Machine-learning estimates for known or invented materials:

With ML-r2SCAN meta-GGA, we obtain for the a-HfO2/Re3La interface (remark: a learned potential made the glass; this method failed a lab check) an effective work function of 3.38 eV. Calculations on the a-Al2O3/Al3Au interface with ML-r2SCAN meta-GGA (remark: a learned potential made the glass; this method failed a lab check) yield an effective work function of 3.65 eV.